Estimated by a model fitted to DFT

* wurtzite AlN, Si occupying one Al site adjacent to the Sn-on-Al substitution: surrogate HSE06 (remark: shallow levels aren't counted) transition level for +2/0 relative to the VBM 3.87 eV
* wurtzite GaN (space group P63mc), missing N atom paired with a Mn atom at an interstitial site: ML-estimated HSE06 (remark: shallow levels aren't counted) +2/+1 ionization level above the VBM 1.76 eV
* c-BAs, nearest-neighbor pair of K substituting for B and F in place of one As atom: estimated HSE06 (remark: shallow levels aren't counted) thermodynamic charge transition level (0/-1) from the valence band 1.23 eV
* zinc-blende InP, complex of one F atom in an interstitial position and N at a site normally held by P at nearest-neighbour separation: surrogate HSE06 (remark: shallow levels aren't counted) +1/-1 level, VBM-referenced 0.46 eV
* zinc-blende ZnSe, Te occupying one Se site directly beside the K-on-Zn substitution: estimated HSE06 (remark: shallow levels aren't counted) +1/-1 level, VBM-referenced 0.52 eV
* α-quartz SiO2, vacancy of O next to interstitial F: ML-estimated HSE06 (remark: shallow levels aren't counted) position of the +1/-1 level above the VBM 4.61 eV
* β-Ga2O3, 1NN complex of interstitial Co with Ni occupying one Ga site: ML-HSE06 (remark: shallow levels aren't counted) position of the +2/+1 level above the VBM 0.7 eV
* rutile (TiO2), Ba_Ti-Re_Ti complex: ML-estimated HSE06 (remark: shallow levels aren't counted) ε(0/-1) − E_V 2.62 eV
* hexagonal La2O3, Si_La-Co_i complex: estimated HSE06 (remark: shallow levels aren't counted) transition level for -1/-2 relative to the VBM 4.77 eV
* zinc-blende GaSb (space group F-43m), vacancy on the Ga site beside W substituting for Ga: surrogate HSE06 (remark: shallow levels aren't counted) 0/-1 charge-state transition energy above the VBM 0.14 eV
* MgO (space group Fm-3m), Ni_i defect adjacent to Y occupying one Mg site: surrogate HSE06 (remark: shallow levels aren't counted) ε(+2/+1) referenced to the valence band edge 3.5 eV
* α-Al2O3, Sr on the Al sublattice directly beside substitutional Zr on the Al site: surrogate HSE06 (remark: shallow levels aren't counted) thermodynamic +2/+1 level above the valence band 0.49 eV
* diamond cubic Si, Cu_Si-Ge_Si pair: ML-estimated HSE06 (remark: shallow levels aren't counted) ε(0/-1) above the valence band maximum 0.52 eV
* fluorite CaF2, nearest-neighbour configuration of the C_Ca substitutional defect and Cl at a site normally held by F: estimated HSE06 (remark: shallow levels aren't counted) 0/-2 level, VBM-referenced 6.7 eV
* bixbyite Y2O3, complex of a chlorine atom occupying an oxygen site and a zinc atom occupying an yttrium site: surrogate HSE06 (remark: shallow levels aren't counted) transition level above valence band (0/-2) 5.02 eV
* 4H-SiC, Mg at a Si site paired with Si in place of one C atom: estimated HSE06 (remark: shallow levels aren't counted) thermodynamic +3/+2 level above the valence band 0.17 eV
* rutile SnO2, Si_Sn-Cu_i complex: ML-estimated HSE06 (remark: shallow levels aren't counted) ε(+2/+1) − E_V 1.71 eV
* Hf0.5Zr0.5O2 in hafnia's polar orthorhombic form, with Hf and Zr in alternate (001) planes, Hf_O-Zn_Hf complex: surrogate HSE06 (remark: shallow levels aren't counted) thermodynamic charge transition level (+5/+4) from the valence band 0.39 eV
* zinc-blende AlAs, Te on As's site next to W on Al's site: ML-HSE06 (remark: shallow levels aren't counted) +1/0 level relative to the VBM 1.41 eV
* α-quartz GeO2 (space group P3121), Hf on Ge's site next to Sc on Ge's site: estimated HSE06 (remark: shallow levels aren't counted) 0/-1 level, VBM-referenced 1.95 eV
* tetragonal SrTiO3 (space group I4/mcm), Ca substituting for Sr next to Be occupying one Sr site: ML-predicted HSE06 (remark: shallow levels aren't counted) transition level above valence band (+1/0) 0.46 eV
* monoclinic ZrO2, nearest-neighbor pair of a C interstitial and a Ga atom occupying a Zr site: surrogate HSE06 (remark: shallow levels aren't counted) position of the +3/+1 level above the VBM 3 eV
* monoclinic HfO2, C at a site normally held by O in the first coordination shell of W on the Hf sublattice: ML-predicted HSE06 (remark: shallow levels aren't counted) location of ε(0/-1) above the valence band edge 3.77 eV
* cubic CeO2, In_Ce-Mg_Ce pair: estimated HSE06 (remark: shallow levels aren't counted) transition level above valence band (+1/0) 0.76 eV
* rhombohedral LaAlO3, substitutional As on the Al site and interstitial F side by side: ML-HSE06 (remark: shallow levels aren't counted) E(+2/+1) − E_VBM 0.47 eV
* 2H-WSe2 (space group P63/mmc), Hf_W-Li_i complex: surrogate HSE06 (remark: shallow levels aren't counted) ε(0/-1) referenced to the valence band edge 0.17 eV
* cuprite Cu2O, Ga_Cu-S_O complex: ML-estimated HSE06 (remark: shallow levels aren't counted) thermodynamic charge transition level (+2/+1) from the valence band 0.62 eV
* hafnon (HfSiO4), Ga substituting for Si next to substitutional B on the Si site: estimated HSE06 (remark: shallow levels aren't counted) thermodynamic -1/-2 level above the valence band 1.69 eV
* β-Si3N4 (space group P63/m), P-on-Si substitution adjacent to As at a site normally held by Si: estimated HSE06 (remark: shallow levels aren't counted) transition level above valence band (+2/0) 2.59 eV
* zinc-blende GaAs, extra Ni atom between lattice sites and Ta substituting for Ga on neighbouring sites: surrogate HSE06 (remark: shallow levels aren't counted) ε(+2/+1) − E_V 0.55 eV
* diamond-cubic Ge, Zn-on-Ge substitution immediately neighbouring an empty Ge lattice site: surrogate HSE06 (remark: shallow levels aren't counted) ε(0/-1) − E_V 0.06 eV
* ZrSiO4 (space group I41/amd), P on Si's site next to interstitial vanadium (V, which isn't a vacancy): ML-HSE06 (remark: shallow levels aren't counted) transition level above valence band (+2/+1) 4.4 eV